Surrogate-model predictions for real and hypothetical materials (not calculations).

We ran ML-HSE06+SOC on the AlN/In0.1875Al0.0625Ga0.75N interface, (0001) orientation, at the in-plane lattice constant of GaN (remark: this method failed a lab check) and found that its conduction band step from the first layer to the second layer is -1.58 eV. We ran ML-hybrid DFT (HSE06) on the triclinic TiNiBi8Mo4O29(110) surface (P-1) (from the bulk band edges) and found that its ionization potential is 6.60 eV. We ran ML-r2SCAN+rVV10 on the rhombohedral Mg3In4O9(10-14) surface (R32) and found that its surface energy σ is 1.57 J/m2. We ran ML-r2SCAN+rVV10 on amorphous Al50Y42Zr8 oxide (remark: a learned potential made the glass) and found that its density ρ is 4.30 g/cm^3. When monoclinic Mg3As2F (C2/c) is calculated with ML-DFT (r2SCAN), the formation enthalpy is -1.39 eV atom⁻¹. When trigonal BiZnF6 (P-31c) is calculated with ML-DFT (r2SCAN), the formation enthalpy is -2.31 eV atom⁻¹. When melt-quenched amorphous Ti0.72Sr0.14Al0.07Zr0.07Ox is calculated with ML-r2SCAN with HSE06's shift (remark: a learned potential made the glass; this method failed a lab check), the estimated band gap energy by the Tauc method is 4.19 eV. We ran ML-r2SCAN+rVV10 with HSE06 band edges on a CoGa(110)/Ca3WO6(10-1) stack, fit 2 (remark: this method failed a lab check) and found that its Schottky barrier height for electrons is 0.97 eV.